Estimates for ideal, clean interfaces

compound	functional	work of separation [J/m^2]
P-6m2 ZrTe(11-20) on Fm-3m Ir(110)	surrogate r2SCAN+rVV10	3.88
R-3m Bi2Se3(0001) on I41/amd LuVO4(100)	surrogate r2SCAN+rVV10	0.28